Crystal & Symmetry & System & Functional & Result \\
\hline
barium iron platinum oxide Ba6Fe4PtO13 & #139 & 300 K & ML-r2SCAN & isotopically pure lattice thermal conductivity 4 W/(m K) \\
Ba6Ca3Pb3Cu6Sn6Sb2S32 & #146 & - & ML-r2SCAN & mean lattice thermal conductivity with one isotope of each element at 300 K by the Boltzmann equation in r2SCAN 0.4 W/(m K) \\